Output of a DFT surrogate:

Calculations on SrYRh2 [P4/mmm, no. 123] with ML-r²SCAN yield a plasma frequency of 5.30 eV. With ML-r²SCAN+rVV10 with HSE06 band edges, we obtain for the Al(100)/t-ZrO2(001) contact, lattice match 3 (remark: this method failed a lab check) an n-SBH of 0.72 eV.